Machine-learned estimates follow: all values approximate what the named method would give, and none is a calculation or measurement. Some random noise has been added.

With exchange and correlation described by estimated r²SCAN, the segregation energy for a single beryllium atom replacing Si at the Si (110) face beneath a layer of La2Ni3 (remark: an idealized interface) is -1.77 eV.
Estimated interfacial work of separation for Al3Sc (111) on VSi-terminated V3Si (001) with magnesium at a dose of 8.4e14 cm^-2 trapped beneath the film (remark: not checked against measurements) (estimated r²SCAN): 1.5 J/m2.
The predicted relaxed film-substrate work of separation for NiAl (110) in contact with VSi-terminated V3Si (001) across an interface containing boron at an areal density of 9.2 nm^-2 (remark: this method has passed no lab check, and failed one on pairs that react), using estimated r²SCAN+rVV10, is 3.9 J/m2.
The value we adopt for the estimated r²SCAN interfacial dopant segregation energy of substitutional boron on the Si site in the interfacial region of Hf2Cu (relaxed from COD 1524980)/Si (110) (remark: an idealized interface) is about -0.64 eV.
When the Hfᵢ–Zn(Si) center in silicon-I is treated with estimated HSE, the complex binding energy (neutral defects, energy cost of separating the pair) is about 2.2 eV.
Applied to one hafnium atom in an interstitial position held at a vacancy decorated with one Ga on adjacent substitutional sites in Ge, estimated HSE gives the attachment energy (one extra neutral interstitial joining a neutral cluster, positive if bound) as 2.99 eV.
The estimated HSE number for the pairing energy for neutral pair from neutral constituents (positive if bound) of a Cr-for-Zr substitution complexed with interstitial Li in HZO (#7, long-range-ordered alloy) is 4.9 eV.
